# A fitted model's guesses for known or invented materials (not calculations)

We ran ML-r²SCAN with HSE06 band edges on the point defect La_Ba in orthorhombic BaCu2Se2 (in the growth limit that most favours this defect) (remark: further charges may be stable) and found that its formation energy with Fermi level at valence band top (charge -1) is 3.57 eV.
We ran ML-r²SCAN+rVV10 with HSE06 band edges on the point defect Zn_In in indium monophosphide (InP) (F-43m, #216) (in the growth limit that most favours this defect) (remark: further charges may be stable) and found that its formation energy with Fermi level at valence band top (charge -1) is 1.02 eV.
When Si on V's site in RbVO(P2O7) (P21/c) (in the growth that favours it most) is calculated with ML-r²SCAN with HSE06 band edges (remark: further charges may be stable), the formation energy with Fermi level at valence band top (charge -1) is 5.00 eV.
When the point defect V_Hf in Ca2Hf2Li4MgN6 (C2/m, #12) (in the growth limit that most favours this defect) is calculated with ML-r²SCAN with HSE06 band edges (remark: further charges may be stable), the formation energy with Fermi level at valence band top (charge -1) is 7.54 eV.
When O on Sb's site in HfZr2Ni4Sb4 (I-42m) (in the growth that favours it most) is calculated with ML-r²SCAN with HSE06 band edges (remark: further charges may be stable), the formation energy with Fermi level at valence band top (charge -1) is 5.75 eV.
When F on Se's site in Mg2ZnSeS2 (Cmc21) (in the growth that favours it most) is calculated with ML-r²SCAN with HSE06 band edges (remark: further charges may be stable), the formation energy with Fermi level at valence band top (charge -1) is 5.06 eV.
We ran ML-r²SCAN with HSE06 band edges on Si vacancy in RaSi4O9 (P-6c2) (in the growth that favours it most) (remark: further charges may be stable) and found that its formation energy with Fermi level at valence band top (charge -1) is 7.91 eV.
When the point defect V_Al in ordered In0.5Al0.5P (Pmn2_1, #31) (in the growth limit that most favours this defect) is calculated with ML-r²SCAN with HSE06 band edges (remark: further charges may be stable), the formation energy with Fermi level at valence band top (charge -1) is 4.12 eV.
When O on S's site in In6S7 (P21/m) (in the growth that favours it most) is calculated with ML-r²SCAN with HSE06 band edges (remark: further charges may be stable), the formation energy with Fermi level at valence band top (charge -1) is 1.84 eV.
When the point defect F_S in ordered MgSe0.75S0.25 (Pmn2_1, #31) (in the growth limit that most favours this defect) is calculated with ML-r²SCAN+rVV10 with HSE06 band edges (remark: further charges may be stable), the formation energy with Fermi level at valence band top (charge -1) is 5.10 eV.
When interstitial H in ZnB2Se4 (I-4) (in the growth that favours it most) is calculated with ML-r²SCAN+rVV10 with HSE06 band edges (remark: further charges may be stable), the formation energy with Fermi level at valence band top (charge -1) is 3.30 eV.
When the point defect O_Al in B1 aluminium nitride (in the growth limit that most favours this defect) is calculated with ML-r²SCAN with HSE06 band edges (remark: further charges may be stable), the formation energy with Fermi level at valence band top (charge -1) is 9.13 eV.
We ran ML-r²SCAN with HSE06 band edges on the point defect Zr_Si in baghdadite (Ca3O9Si2Zr) (in the growth limit that most favours this defect) (remark: further charges may be stable) and found that its formation energy with Fermi level at valence band top (charge -1) is 7.84 eV.
We ran ML-r²SCAN with HSE06 band edges on interstitial P in KHgP (P4/nmm) (in the growth that favours it most) (remark: further charges may be stable) and found that its formation energy with Fermi level at valence band top (charge -1) is 2.63 eV.
We ran ML-r²SCAN with HSE06 band edges on the point defect Co_Sn in Cu6S8Se4Sn3Zn3 (Cm, #8) (in the growth limit that most favours this defect) (remark: further charges may be stable) and found that its formation energy with Fermi level at valence band top (charge -1) is 1.54 eV.
We ran ML-r²SCAN with HSE06 band edges on Cl on O's site in BaGeO3 (C2/c) (in the growth that favours it most) (remark: further charges may be stable) and found that its formation energy with Fermi level at valence band top (charge -1) is 5.41 eV.
When the point defect Eu_Bi in Ba2BiInS5 (Cmc2_1, #36) (in the growth limit that most favours this defect) is calculated with ML-r²SCAN+rVV10 with HSE06 band edges (remark: further charges may be stable), the formation energy with Fermi level at valence band top (charge -1) is 1.46 eV.
When the point defect Br_O in beryllium orthosilicate (Be2SiO4) (Imma, #74) (in the growth limit that most favours this defect) is calculated with ML-r²SCAN with HSE06 band edges (remark: further charges may be stable), the formation energy with Fermi level at valence band top (charge -1) is 12.27 eV.
We ran ML-r²SCAN with HSE06 band edges on the point defect Mg_Ga in ordered Ga0.5Al0.5N (I-42d, #122) (in the growth limit that most favours this defect) (remark: further charges may be stable) and found that its formation energy with Fermi level at valence band top (charge -1) is 2.96 eV.
We ran ML-r²SCAN with HSE06 band edges on Mg on Al's site in Al2UO6 (P-31m) (in the growth that favours it most) (remark: further charges may be stable) and found that its formation energy with Fermi level at valence band top (charge -1) is 2.63 eV.
When the point defect Al_Ti in In2O7Ti2 (Fd-3m, #227) (in the growth limit that most favours this defect) is calculated with ML-r²SCAN with HSE06 band edges (remark: further charges may be stable), the formation energy with Fermi level at valence band top (charge -1) is 2.45 eV.
When Cl on O's site in Sr4CaO5 (I4/m) (in the growth that favours it most) is calculated with ML-r²SCAN with HSE06 band edges (remark: further charges may be stable), the formation energy with Fermi level at valence band top (charge -1) is 7.69 eV.
We ran ML-r²SCAN+rVV10 with HSE06 band edges on the point defect Cu_K in Cu2KSe4Ta (Ama2, #40) (in the growth limit that most favours this defect) (remark: further charges may be stable) and found that its formation energy with Fermi level at valence band top (charge -1) is 3.50 eV.
When the point defect Ni_Mg in ordered Mg0.75Hg0.25Te (P-43m, #215) (in the growth limit that most favours this defect) is calculated with ML-r²SCAN+rVV10 with HSE06 band edges (remark: further charges may be stable), the formation energy with Fermi level at valence band top (charge -1) is 2.40 eV.
When the point defect F_S in ordered CdTe0.8S0.2 (P3m1, #156) (in the growth limit that most favours this defect) is calculated with ML-r²SCAN+rVV10 with HSE06 band edges (remark: further charges may be stable), the formation energy with Fermi level at valence band top (charge -1) is 2.23 eV.
When the point defect V_Ta in barium bismuth tantalate (BaBi2Ta2O9) (Cmc2_1, #36) (in the growth limit that most favours this defect) is calculated with ML-r²SCAN with HSE06 band edges (remark: further charges may be stable), the formation energy with Fermi level at valence band top (charge -1) is 7.32 eV.
We ran ML-r²SCAN+rVV10 with HSE06 band edges on the point defect B_Al in AlIn2Sb3 (I-4m2, #119) (in the growth limit that most favours this defect) (remark: further charges may be stable) and found that its formation energy with Fermi level at valence band top (charge -1) is 3.06 eV.
When the point defect N_S in strontium trisulfide (SrS3) (P-42_1m, #113) (in the growth limit that most favours this defect) is calculated with ML-r²SCAN with HSE06 band edges (remark: further charges may be stable), the formation energy with Fermi level at valence band top (charge -1) is 4.66 eV.
We ran ML-r²SCAN+rVV10 with HSE06 band edges on the point defect Te_Ge in GeTe3Tl2 (P-1, #2) (in the growth limit that most favours this defect) (remark: further charges may be stable) and found that its formation energy with Fermi level at valence band top (charge -1) is 1.72 eV.
When Mg on Sc's site in ScTaO4 (P2/c) (in the growth that favours it most) is calculated with ML-r²SCAN with HSE06 band edges (remark: further charges may be stable), the formation energy with Fermi level at valence band top (charge -1) is 2.74 eV.
We ran ML-r²SCAN with HSE06 band edges on the point defect As_Si in wurtzite-kesterite CZSiS (in the growth limit that most favours this defect) (remark: further charges may be stable) and found that its formation energy with Fermi level at valence band top (charge -1) is 2.96 eV.
We ran ML-r²SCAN with HSE06 band edges on the point defect F_O in grossular (Al2Ca3O12Si3) (in the growth limit that most favours this defect) (remark: further charges may be stable) and found that its formation energy with Fermi level at valence band top (charge -1) is 8.44 eV.